Estimates, from a fitted model

# ML-estimated C11 [GPa]; ML-estimated volume per atom [Å³ per atom]
Cu0.92Cd0.1O2 (copper cadmium oxide) is 170 11.72
Al2Ga2Ge3Se12 is 52 25.8
BaCsF3 (barium cesium fluoride) is 66 23.5
Ti0.98Nb0.02B1.97 (titanium niobium boride) is 659 8.59
Co2S3 (cobalt(III) sulfide) is 180 14.78
RbZn3I7 (rubidium zinc iodide) is 25 39.0
Rh3Ru4Y12LaLi is 100 24.2
EuPt is 120 24.3
Co2HoB2Se is 280 12.71
LaOs4Bi12 is 120 26.5
Fe3Co2F12 (iron cobalt fluoride) is 110 12.42
NbSV is 260 15.05
PbPtCl6 (lead hexachloroplatinate) is 31 25.5
NaPt is 120 18.13
NiS0.92O0.08 is 180 13.80
Pb0.3Sr0.7FeO2.979 (lead strontium iron oxide) is 220 12.09
Zn2CaSb4IF25 is 45 15.92
Br3LiNi is 46 23.3
NbSiB (Im-3m, #229) is 400 12.01
RbHgCl3 is 45 30.0
Co3MgTa2O9 (cobalt magnesium tantalum oxide) is 280 10.74
AgKSO4 is 61 14.64
intermetallic Mn0.36Cu0.64 is 130 13.04
intermetallic Al0.8Co6.32W0.836Mo0.044 is 280 11.57
CoGe0.2Si0.8 is 340 11.36
Tl3As0.9Sb0.1Se3 is 29 28.7
MnSi2 (manganese disilicide) is 330 12.21
Tb2Ag2Ge is 130 21.9
MgO2 (magnesium peroxide) is 280 9.47
LiKSeO4 is 50 15.48
GeBi3 is 65 30.2
intermetallic VCo (Im-3m, #229) is 240 12.26